Estimates for ideal, clean interfaces

Q: What does ML-r2SCAN+rVV10 give for Fm-3m YH2(111) on Pmn21 AgCd2GaS4(110) (remark: this method failed a lab check: work of separation)?
A: The work of separation is 1.22 J/m².

Task: estimate the ML-r2SCAN+rVV10 result for an YCo5(10-10)/NaInS2(10-14) junction (remark: this method failed a lab check: work of separation).
Answer: work of separation 1.7 J/m²